Machine-learning estimates, not calculations

The Al(Ca)-Cl(F) associate in alpha-calcium fluoride was studied in ML-DFT-HSE06, where its association energy ((Al(Ca)–Cl(F))⁺⁴ from Al(Ca)⁺¹ + Cl(F)⁺² + h⁺, positive if bound) equals 0.19 eV.

The Mo(S)-Ta(Mo) associate in 2H-molybdenum(IV) sulfide [P6₃/mmc] was studied in ML-DFT-HSE06 (remark: shallow levels aren't counted), where its ε(-1/0) − E_v equals 1.15 eV.

Within ML-estimated DFT-HSE06, the La(Ge)-Mn(Ge) associate in rutile germanium oxide [P4₂/mnm] is found to have an association energy (neutral defects, positive if bound) of 1.36 eV.

Within surrogate DFT-HSE06, a pair made of a substitutional Sb impurity at the Si site and a substitutional vanadium impurity at the Si site in 4H-silicon carbide is found to have an association energy (Fermi energy at mid-gap, positive if bound) of 0.12 eV.

The C(O)-Li(Sn) associate in cassiterite (stannic oxide) was studied in ML-DFT-HSE06 (remark: shallow levels aren't counted), where its ε(-1/+1) − E_v equals 2.52 eV.

Within ML-predicted DFT-HSE06, the I(N)-Crᵢ associate in cubic boron nitride is found to have an association energy ((I(N)–Crᵢ)⁰ from I(N)⁰ + Crᵢ⁰, positive if bound) of 2.03 eV.

The Be(Hf)-N(O) associate in ordered Hf₀.₅Zr₀.₅O₂ [Pc] (long-range-ordered alloy) was studied in surrogate DFT-HSE06 (remark: shallow levels aren't counted), where its E_c − ε(-3/-1) equals 2.87 eV.

Vac(Zn)-mediated Sn(Zn) diffusion in zinc blende ZnTe (q=0) was studied in estimated DFT-r2SCAN, where its migration barrier equals 1.5 eV.

Within ML-DFT-HSE06, the Sn(W)-Feᵢ associate in 2H-tungsten disulphide is found to have an association energy ((Sn(W)–Feᵢ)⁰ from Sn(W)⁻¹ + Feᵢ⁺¹, positive if bound) of 1.7 eV.

Within ML-DFT-r2SCAN, Crᵢ migration in rock salt magnesia (q=+2) is found to have a migration barrier of 0.72 eV.

Si on Ga's site next to interstitial O in zinc-blende GaSb [F-43m] was studied in estimated DFT-HSE06, where its association energy (Fermi energy at the valence band edge, positive if bound) equals 0.28 eV.

Within ML-DFT-HSE06, the C(O)-Oᵢ associate in corundum (aluminium oxide) is found to have an association energy ((C(O)–Oᵢ)⁺³ from C(O)⁺³ + Oᵢ⁰, positive if bound) of 3.62 eV.

Within surrogate DFT-HSE06, the C(O)-Zn(Ce) associate in ceria (cerium(IV) oxide) is found to have an association energy ((C(O)–Zn(Ce))⁺⁶ from C(O)⁺⁶ + Zn(Ce)⁰, positive if bound) of 2.12 eV.

I on Si's site next to interstitial O in diamond cubic Si [Fd-3m] was studied in surrogate DFT-HSE06, where its association energy ((I(Si)–Oᵢ)⁺² from I(Si)⁺² + Oᵢ⁰, positive if bound) equals 0.17 eV.

The Nb(Y)-Sn(Y) associate in cubic yttrium(III) oxide [Ia3̄] was studied in ML-estimated DFT-HSE06, where its association energy ((Nb(Y)–Sn(Y))⁺² from Nb(Y)⁺¹ + Sn(Y)⁺¹, positive if bound) equals 0 eV.

Within ML-DFT-HSE06, Ge on Al's site next to interstitial C in rhombohedral LaAlO3 [R-3c] is found to have an association energy (neutral defects, positive if bound) of 1.47 eV.

Within ML-predicted DFT-HSE06, the Hf(Ga)-Fᵢ associate in β-gallia is found to have an association energy (Fermi energy at mid-gap, positive if bound) of 1.01 eV.

The Ga(P)-La(In) associate in zinc blende indium(III) phosphide was studied in ML-predicted DFT-HSE06, where its association energy (neutral defects, positive if bound) equals 0.19 eV.

Within ML-estimated DFT-HSE06, the Nb(Si)-Ti(Si) associate in HfSiO₄ (hafnium orthosilicate) [I4₁/amd] is found to have an association energy ((Nb(Si)–Ti(Si))⁻³ from Nb(Si)⁻¹ + Ti(Si)⁻², positive if bound) of 0.06 eV.

Al on In's site next to S on O's site in bixbyite In2O3 [Ia-3] was studied in surrogate DFT-HSE06 (remark: shallow levels aren't counted), where its E_c − ε(+4/+6) equals 1.91 eV.

Within ML-estimated DFT-r2SCAN, Vac(Pt)-mediated Zr(Pt) diffusion in fcc platinum is found to have a migration barrier of 1.59 eV.

Within ML-estimated DFT-HSE06, the Al(Hf)-Niᵢ associate in ferroelectric orthorhombic hafnium dioxide is found to have an association energy ((Al(Hf)–Niᵢ)⁰ from Al(Hf)⁻¹ + Niᵢ⁺¹, positive if bound) of 1.05 eV.

Interstitial Cu next to interstitial F in α-quartz SiO2 [P3221] was studied in ML-DFT-HSE06, where its association energy ((Cuᵢ–Fᵢ)⁺¹ from Cuᵢ⁺¹ + Fᵢ⁰, positive if bound) equals 1.93 eV.

The Mo(Cu)-Sr(Cu) associate in cuprite (dicopper oxide) was studied in ML-DFT-HSE06 (remark: shallow levels aren't counted), where its E_c − ε(+1/+2) equals 0.99 eV.

Within ML-DFT-r2SCAN, Pᵢ migration in wurtzite aluminum nitride (q=+3) is found to have a migration barrier of 1.79 eV.

Within ML-DFT-HSE06, Cl on O's site next to interstitial N in wurtzite ZnO [P63mc] is found to have an association energy (neutral defects, positive if bound) of 1.32 eV.

Within ML-estimated DFT-HSE06, As on N's site next to P on O's site in Si2N2O [Cmc21] is found to have an association energy ((As(N)–P(O))⁰ from As(N)⁰ + P(O)⁰, positive if bound) of 0.53 eV.

Within surrogate DFT-HSE06, the O(As)-Crᵢ associate in zinc blende gallium(III) arsenide [F4̄3m] is found to have an association energy (neutral defects, positive if bound) of 1.25 eV.

Within surrogate DFT-HSE06, the Mnᵢ-Oᵢ associate in β-silicon nitride is found to have an association energy (Fermi energy at mid-gap, positive if bound) of 2.31 eV.

Within surrogate DFT-HSE06, the Ge(Zr)-Nᵢ associate in m-zirconium oxide is found to have an association energy ((Ge(Zr)–Nᵢ)⁻⁴ from Ge(Zr)⁻² + Nᵢ⁻², positive if bound) of -0.43 eV.

Within ML-predicted DFT-r2SCAN, As migration by the vacancy mechanism in ZrSiO4 [I41/amd] (zircon-type, on O's site, paired with a vacancy of O, charge -1) is found to have a migration barrier of 3.94 eV.

Within surrogate DFT-HSE06, Ru on Ge's site next to interstitial H in zinc-blende SiGe [F-43m] (an ordered alloy) (remark: shallow levels aren't counted) is found to have an ε(-1/0) − E_v of 0.93 eV.